Approximate values from a learned model for possibly hypothetical materials.

ML-r2SCAN meta-GGA predicts that the cubic Sc<sub>3</sub>BiS<sub>6</sub> (110) surface (Ia-3) has a surface energy of 0.52 J/m2.

ML-r2SCAN meta-GGA gives monoclinic KSbF<sub>5</sub> (Cm) (for T = 300 K) an isotopically pure lattice thermal conductivity of 0.62 W/(m K).